Surrogate-model predictions

Crystal & Method & Remark & Work of separation [J m⁻²] \\
\hline
Ir$_2$P (111) on Pt$_2$Ge$_3$ (001) & ML-estimated r2SCAN+rVV10 & - & 2.75 \\
P42/nmc HfO2(001) on P-43m Cu3TaTe4(110) & ML-estimated r2SCAN+rVV10 & - & 0.49 \\
interface between Cr (110) and LaGaO$_3$ (010) & ML-estimated r2SCAN+rVV10 & this method failed a lab check: a work of adhesion's change between two substrates & 2.99 \\
MnPt (001) on Pd (111) & ML-estimated r2SCAN+rVV10 & - & 4.48 \\
As$_2$Se$_3$ (010) on Mg$_3$NF$_3$ (100) & ML-estimated r2SCAN+rVV10 & - & 0.3 \\
Zr$_3$AlN (010) on NbSi$_2$ (10$\bar{1}$0) & ML-estimated r2SCAN+rVV10 & - & 3.9 \\
HoRh (100) on Fe$_2$B (001) & ML-estimated r2SCAN+rVV10 & - & 4.44 \\
FeRh (110) on ZnPtF$_6$ (12$\bar{3}$2) & ML-estimated r2SCAN+rVV10 & this method failed a lab check: work of separation & 2.62 \\
Cr$_3$Si (111) on KBr (100) & ML-estimated r2SCAN+rVV10 & this method failed a lab check: work of separation & 0.61 \\
P213 PtAl(110) on Fm-3m Ag(100) & ML-estimated r2SCAN+rVV10 & - & 2.2 \\
interface between TiAl (101) and HfSi$_2$ (101) & ML-estimated r2SCAN+rVV10 & this method has passed no lab check, and failed one on pairs that react & 3.08 \\
Cmcm NbB(010) on R-3m CaCN2(01-12) & ML-estimated r2SCAN+rVV10 & this method failed a lab check: work of separation & 1.18 \\